# Neural-network predictions for known or invented materials (not calculations)

crystal & space group & case & theory & remark & result \\
\hline
BiLa2As & #122 & - & ML-r2SCAN+rVV10 & without LO-TO splitting & highest zone-center phonon 160 cm⁻¹ \\
amorphous Ge15Se35Te44S6 & - & - & ML-r2SCAN & a learned potential made the glass & static dielectric constant 17.4 \\
HgIrHf6 (010) & #7 & - & ML-PBEsol & - & work function 3.95 eV \\
InAuS & #14 & neutral vacancy on the In sublattice (VIn), In-rich limit & ML-r2SCAN+rVV10 & - & formation energy 3.46 eV \\